Surrogate-model predictions

diamond cubic Si, Pt on Si's site next to interstitial Co / ML-predicted HSE06 / binding energy for Pt_Si(0) + Co_i(+1) → Pt_Si–Co_i(+1) 0.63 eV
4H-SiC, Sn_C substitution paired with a H atom at an interstitial site / estimated HSE06 / energy gain upon Sn_C(+1) + H_i(+1) → Sn_C–H_i(+2) 0.17 eV